# Surrogate-model predictions for known or invented materials (not calculations)

[ML-r²SCAN and r²SCAN+rVV10] CsTlTe5 (#63): high-frequency relative permittivity = 15.1
[ML-HSE06] amorphous Sb17Ge22Mg9Te52 (remark: a learned potential made the glass): predicted E_g excluding tail states = 1.38 eV
[ML-r2SCAN] (110)-oriented Ti3RuAs surface (#221): vacuum work function = 3.49 eV
[ML-r²SCAN+rVV10 with HSE06 band edges] LaPd3(111) [Pm-3m]/SnO(001) [P4/nmm] (remark: this method failed a lab check): Schottky barrier Φ_n = -0.20 eV
[ML-r²SCAN+rVV10 with HSE06 band edges] ML TiS3 in contact with NbN(100) (remark: this method failed a lab check): Schottky barrier Φ_n = 0.08 eV
[ML-r²SCAN+rVV10] (001)-oriented Ca2ZnWO6 surface (#4): surface energy σ = 1.31 J m⁻²
[ML-r²SCAN+rVV10] Ba3PdPtCl6F6 (#33): electron band mass = 6.2 m_0
[ML-r2SCAN] AgBi13 (#12): formation enthalpy = 0.08 eV per atom
[ML-r²SCAN+rVV10] CsAuCa2Se4 (#15), temperature: 300: lattice contribution to the thermal conductivity at 300 K (directional average, single isotope per element, r2SCAN + BTE) = 1.15 W/(m K)
[ML-r2SCAN] (10-13)-oriented Mn2GaCoBiPt surface (#164): meta-GGA (r2SCAN) adsorption energy for *O = -0.34 eV
[ML-r2SCAN] Sr22Nb10O47 (Pbcn), neutral Nb vacancy, Nb-rich: energy of formation = 13.72 eV
[ML-r²SCAN+rVV10] ordered Zn0.75Hg0.25Te (#160), temperature: 300: lattice contribution to the thermal conductivity at 300 K (directional average, single isotope per element, r2SCAN + BTE) = 2.59 W/(m K)
[ML-r2SCAN] Bi4GeS7 (C2/m), (110) surface: surface energy σ = 0.26 J m⁻²
[ML-r²SCAN+rVV10] two-layer CoI2 (remark: this method failed a lab check): W_sep = 0.217 J m⁻²
[ML-r²SCAN+rVV10] ScNbO4(110) [P2/c]/SrNbO3(010) [Pnma] interface (remark: this method failed a lab check): ideal work of separation = 2.04 J m⁻²
[ML-DD-RSH-CAM] ordered Sn0.875Ge0.125O2 (#71), Au substituting for Ge (remark: further charges may be stable): (0/-1) thermodynamic transition level above the valence band edge = 3.20 eV